{"formula": "scandium(III) nitride", "sg": "P6_3/mmc", "case": "Sc vacancy", "xc": "ML-HSE06", "remark": "further charges may be stable", "donor level (+/0) above E_v [eV]": 0.37}
{"formula": "Al1 As4 Cu1 Sn1", "sg": "I-4", "case": "Al vacancy", "xc": "ML-HSE06", "remark": "further charges may be stable", "donor level (+/0) above E_v [eV]": 0.43}
{"formula": "Ba2 Bi1 Mg1 Sb1", "sg": "Cmc2_1", "case": "Sr-on-Ba substitution", "xc": "ML-DD-RSH-CAM", "remark": "further charges may be stable", "donor level (+/0) above E_v [eV]": 0.01}
{"formula": "Nd2OS2", "sg": "P21/c", "case": "O on S's site", "xc": "ML-r2SCAN with HSE06 band edges", "remark": "further charges may be stable; 4f levels left out", "donor level (+/0) above E_v [eV]": 0.25}
{"formula": "zinc monoxide", "sg": "P6_3mc", "case": "interstitial H atom", "xc": "ML-r2SCAN with HSE06 band edges", "remark": "further charges may be stable", "donor level (+/0) above E_v [eV]": 2.47}
{"formula": "S1 Se1 Th1", "sg": "Pnma", "case": "S-on-Th antisite", "xc": "ML-HSE06", "remark": "further charges may be stable", "donor level (+/0) above E_v [eV]": 0.23}
{"formula": "Cu1 La1 O2", "sg": "R-3m", "case": "Ni-on-Cu substitution", "xc": "ML-DD-RSH-CAM", "remark": "further charges may be stable", "donor level (+/0) above E_v [eV]": 2.27}
{"formula": "Ge3 N3 Y1", "sg": "P6_322", "case": "O-on-N substitution", "xc": "ML-HSE06", "remark": "further charges may be stable", "donor level (+/0) above E_v [eV]": 1.17}